## Mn12ZnSiAs2O21 [P-1, No. 2]
ML-r2SCANh results
remark: without LO-TO splitting
highest zone-center phonon frequency: 827 cm-1

## interface between crystalline AuGaN2 and a-ZrO2, interfacial oxygen 7 nm⁻²
ML-r2SCAN meta-GGA results
remark: a learned potential made the glass; this method failed a lab check
effective work function: 5.0 eV

## TeW4 [R-3m, No. 166], (11-20) slab
ML-r2SCAN meta-GGA results
work function: 4.5 eV

## Ni3Al [Pm-3m, No. 221], vacancy-mediated Ni self-diffusion, path: the easiest
ML-r2SCAN on a learned potential's paths results
migration barrier: 1.1 eV

## AgBi23Al8O48 [Pm, No. 6]
ML-r2SCAN, quasi-harmonic to first order results
mean linear thermal expansion at 300 K by r2SCAN: 9 10⁻⁶/K

## interface between VSn2 and Ga2AsP(001)
ML-r2SCAN meta-GGA results
interface energy: 0.8 J/m²

## SrCaGe(001) [Pnma]/BaTiO3(100) [P4mm] stack, fit 2
ML-r2SCAN+rVV10 results
remark: this method failed a lab check
work of separation: 1.7 J/m²

## AlxGa1−xAs (x = 0.5625)/InxGa1−xP (x = 0.375) interface, (001) orientation, at the in-plane lattice constant of In0.3125Al0.6875As
ML-HSE06 with spin–orbit coupling results
remark: this method failed a lab check
hole barrier from the first layer into the second: 0.1 eV

## melt-quenched amorphous As84Ge16
ML-r2SCAN+rVV10 results
remark: a learned potential made the glass
density: 4.8 g/cm³

## CsK3Tl2Cl6 [C2/m]
ML-r2SCAN+rVV10 results
mean electron effective mass: 0.7 m_e

## CdTe2As2 [C2/m, No. 12]
ML-r2SCAN+rVV10 results
estimated band gap: 0.0 eV

## ScIr3Ni [Pm-3m, No. 221]
ML-PBEsol with spin–orbit coupling results
phonon-limited resistivity at 300 K: 34 μΩ cm